Rough figures, taken from calculations and perturbed at random.

If approximate r²SCAN+rVV10 with HSE06 band edges is used for a Bi2Te3/SnS van der Waals heterostructure (remark: unreliable, as it has next to no gap; this method failed a lab check: barrier for holes), the resulting Ev(SnS) - Ev(Bi2Te3) is about 0.67 eV.
Checked the approximate r²SCAN+rVV10 with HSE06 band edges Ev(Mo0.75W0.25S2) - Ev(ZrNI) for a ZrNI/MoxW1−xS2 (x = 0.75) van der Waals heterostructure (remark: this method failed a lab check: barrier for holes) and got about -0.4 eV.
[approximate r²SCAN+rVV10 with HSE06 band edges] The Ev(GaS) - Ev(ZrSe3) for a ZrSe3/GaS van der Waals heterostructure (remark: this method failed a lab check: barrier for holes) is -1.03 eV.
According to approximate r²SCAN+rVV10 with HSE06 band edges, the Ev(GeSe) - Ev(WSTe) for a WSTe/GeSe van der Waals heterostructure (remark: this method failed a lab check: barrier for holes) equals -0.71 eV.
For the Ev(MoSe2) - Ev(PtSSe) for a PtSSe/MoSe2 van der Waals heterostructure (remark: this method failed a lab check: barrier for holes), the approximate r²SCAN+rVV10 with HSE06 band edges value is about 0.27 eV.
Based on approximate r²SCAN+rVV10 with HSE06 band edges, the Ev(PtTe2) - Ev(HfSe3) for a HfSe3/PtTe2 van der Waals heterostructure (remark: unreliable, as it has next to no gap; this method failed a lab check: barrier for holes) is estimated at about 0.81 eV.
According to approximate r²SCAN+rVV10 with HSE06 band edges, the Ev(WSi2N4) - Ev(WTe2) for a WTe2/WSi2N4 van der Waals heterostructure (remark: this method failed a lab check: barrier for holes) equals about -0.8 eV.
Next is MoSe2 on ZrS2 (remark: this method failed a lab check: barrier for holes), where approximate r²SCAN+rVV10 with HSE06 band edges puts the Ev(ZrS2) - Ev(MoSe2) at -1.52 eV.
With the approximate r²SCAN+rVV10 with HSE06 band edges functional, the Ev(In2Se3-tet) - Ev(Bi2Te2Se) for Bi2Te2Se on In2Se3-tet (remark: this method failed a lab check: barrier for holes) works out to -0.16 eV.
For the Ev(GaSe) - Ev(YOI) for an YOI/GaSe van der Waals heterostructure (remark: this method failed a lab check: barrier for holes), the approximate r²SCAN+rVV10 with HSE06 band edges value is about 0.90 eV.
At the approximate r²SCAN+rVV10 with HSE06 band edges level, the Ev(Mo0.25W0.75Te2) - Ev(PtSSe) for a PtSSe/MoxW1−xTe2 (x = 0.25) van der Waals heterostructure (remark: this method failed a lab check: barrier for holes) is about 0.99 eV.
Approximate r²SCAN+rVV10 with HSE06 band edges Ev(PtSe2) - Ev(HfNCl) for a HfNCl/PtSe2 van der Waals heterostructure (remark: this method failed a lab check: barrier for holes): about 2.13 eV.
We report the approximate r²SCAN+rVV10 with HSE06 band edges Ev(BiI3) - Ev(CdCl2) for a CdCl2/BiI3 van der Waals heterostructure (remark: this method failed a lab check: barrier for holes) as about 1.95 eV.
Result for a MoxW1−xS2 (x = 0.5)/PtTe2 van der Waals heterostructure (remark: this method failed a lab check: barrier for holes), approximate r²SCAN+rVV10 with HSE06 band edges level, Ev(PtTe2) - Ev(Mo0.5W0.5S2): 1.5 eV.
The approximate r²SCAN+rVV10 with HSE06 band edges result for the Ev(PbI2) - Ev(MoSi2N4) of a MoSi2N4/PbI2 van der Waals heterostructure (remark: this method failed a lab check: barrier for holes) is -0.99 eV.
For the Ev(GaS) - Ev(BiClTe) for a BiClTe/GaS van der Waals heterostructure (remark: this method failed a lab check: barrier for holes), the approximate r²SCAN+rVV10 with HSE06 band edges value is about -0.81 eV.
